Properties predicted by machine learning for materials that may not exist (not calculations)

Task: estimate the ML-r²SCAN result for BaCu₂Zr (space group P6₂22).
Answer: width of hyperbolic range 0.000 eV

Q: What does ML-r²SCAN give for LaRh2Cu (space group R3m)?
A: The width of hyperbolic range is 0.000 eV.

Q: What does ML-r²SCAN give for V₂CrPd₂CuSn₂ (space group P4̄m2)?
A: The elastic constant (C13) is 112 GPa.

Task: estimate the ML-r²SCAN result for NaAl(BH₄)₄ (space group Fddd).
Answer: mean longitudinal polar phonon 36.0 meV

Task: estimate the ML-r²SCAN result for Cr₅Rh₆Sb (space group C2/m).
Answer: density 9.8 g/cm³

Task: estimate the ML-r2SCAN+rVV10 result for Rb3AuSe2 (space group R-3c) (at 300 K).
Answer: median free path (heat carriers) 19.7 nm

Q: What does ML-r2SCAN+rVV10 give for Y₈Ga₃Cu₄Au (space group Cmcm)?
A: The interband ε2 (0.5 eV) is 67.

Task: estimate the ML-r²SCAN result for Zn2SnGeP4 (space group I-4).
Answer: hole mass (along c) 0.42 m_e

Task: estimate the ML-r2SCAN+rVV10 result for Ca₂VTe₆ (space group Amm2).
Answer: states at Fermi level 0.277 per eV per atom

Task: estimate the ML-r²SCAN result for BaIr₄Ge₄ (space group I4/m).
Answer: bulk over shear modulus 3.04

Task: estimate the ML-r²SCAN result for AgCrZrSe₂S₂ (space group Imm2) (300 K).
Answer: tunnelling percent of conductivity 13.6

Q: What does ML-r²SCAN give for Zr3Ta3Ag2N12 (space group Pmm2)?
A: The mean interband ε2 from 800 to 2500 nm is 6.6.

Q: What does ML-r2SCAN with HSE06 band edges give for the c-BN(110)/VGe₂ interface (remark: this method failed a lab check)?
A: The hole barrier is 2.99 eV.

Q: What does ML-r²SCAN give for SnV₂₇S₄₈ (space group C2/m)?
A: The size of the spin polarisation at Fermi level is 78.2 %.

Q: What does ML-r2SCAN+rVV10 with HSE06 band edges give for a Br_S center in P₂TeS₆ (space group R3) (in the growth regime where the defect forms most readily) (remark: further charges may be stable)?
A: The formation energy with Fermi level at valence band top (charge 0) is 1.41 eV.

Task: estimate the ML-r2SCAN+U result for Rb₅Ti₃O₆ (space group I4̄2d).
Answer: electron mass (in the ab plane) 1.60 m_e

Task: estimate the ML-r²SCAN result for YPd5CuHg2 (space group P4/mmm).
Answer: wavelength (dip in reflectance) 539 nm

Q: What does ML-r2SCAN with spin–orbit coupling give for TiVIr₂Si₂ (space group Pm)?
A: The valence spin splitting coefficient α is 0.0556 eV Å.

Q: What does ML-r²SCAN give for ReGa4 (space group Im-3m)?
A: The volume is 19.0 Å³ per atom.

Task: estimate the ML-r²SCAN result for Zn₂LaMn₃O₇ (space group Pmmm).
Answer: largest atomic moment 3.83 μB

Q: What does ML-r²SCAN give for FrBiF6 (space group R-3)?
A: The elastic constant (C33) is 28 GPa.

Q: What does ML-r²SCAN give for Ca₃V₃SbTa₂O₁₄ (space group P321)?
A: The largest longitudinal d is 5.9 pC/N.

Q: What does ML-r²SCAN give for CaZrNb2O8 (space group P2)?
A: The largest longitudinal g is 41 mV m/N.

Task: estimate the ML-r²SCAN result for Mg₂VSn₂ (space group Ibam).
Answer: resistivity times mean free path along worst axis 58 ×10⁻¹⁶ Ω m²

Task: estimate the ML-r²SCAN result for FeNi₉Zn₂ (space group P4/mmm).
Answer: states at Fermi level 0.573 per eV per atom

Q: What does ML-r2SCAN+rVV10 and r2SCAN give for LaAg₂GaS₄ (space group I222)?
A: The electron polaron mass is 0.45 m_e.

Q: What does ML-r2SCAN+rVV10 and r2SCAN give for CsMgScBr₆ (space group P312)?
A: The largest harvesting figure is 0.01 GPa.

Task: estimate the ML-r2SCAN+U and HSE06 result for Fe₂ZrWO₈ (space group Cmmm).
Answer: highest polar longitudinal frequency 816 cm-1

Q: What does ML-r²SCAN give for BaGa₁₁Ag (space group C2/m)?
A: The lowest plasma frequency is 4.89 eV.

Task: estimate the ML-r2SCAN+rVV10 with HSE06 band edges result for Fm-3m Ag(111) on R-3m NaInSe2(10-14) (remark: this method failed a lab check).
Answer: hole barrier 1.70 eV

Task: estimate the ML-r²SCAN result for Y₂AuAl₄Ge₃ (space group P4̄m2).
Answer: colour CIELAB (L*) 81.8

Task: estimate the ML-r2SCAN with HSE06 band edges result for the Si(110)/Ni₅Ga₃ interface (remark: this method failed a lab check).
Answer: hole barrier 0.60 eV